Estimated by a model fitted to DFT

{"formula": "Pnma PtGe(011) on P63/mmc Ta2AlC(0001)", "xc": "surrogate r2SCAN+rVV10", "W_sep [J/m2]": 3.7}